Estimated by a model fitted to DFT

Crystal  Symmetry  System  Theory  Remark  Result
α-quartz SiO2  -  single K atom replacing Si adjacent to the Cu interstitial  ML-estimated HSE06  shallow levels aren't counted  ε(+1/0) referenced to the valence band edge 2.04 eV
β-Si3N4  -  nearest-neighbor pair of Y replacing a Si atom and a S_N substitution  surrogate HSE06  shallow levels aren't counted  +2/+1 ionization level above the VBM 0.01 eV
o-HfO2  Pca21  vacancy of Hf next to interstitial Co  ML-estimated HSE06  shallow levels aren't counted  E(+2/+1) − E_VBM 1.06 eV
alpha-Al2O3  -  Ni_i interstitial beside Cl at an O site  surrogate HSE06  shallow levels aren't counted  ε(+2/+1) − E_V 3.85 eV
w-AlN  -  complex of an interstitial Fe atom and Mo at a site normally held by Al at nearest-neighbour separation  ML-predicted HSE06  shallow levels aren't counted  +1/0 charge-state transition energy above the VBM 3.43 eV